Approximate values from a learned model (not first-principles results):

Calculations on amorphous Zr62Ti21Hf17 with ML-r²SCAN (remark: a learned potential made the glass; the modulus is about 15% above a fully relaxed glass's) yield an elastic modulus of 68 GPa.

With ML-r2SCAN+rVV10, we obtain for amorphous Sn61Sb28Si11 oxide (remark: a learned potential made the glass) an elastic modulus of 105 GPa.

Calculations on non-crystalline Si0.48Al0.41Zr0.11OxNy (N/(N+O) = 0.39) with ML-r2SCAN+rVV10 (remark: a learned potential made the glass) yield an elastic modulus of 159 GPa.

With ML-r2SCAN+rVV10, we obtain for amorphous Sc57Cr43 oxide (remark: a learned potential made the glass) an elastic modulus of 87 GPa.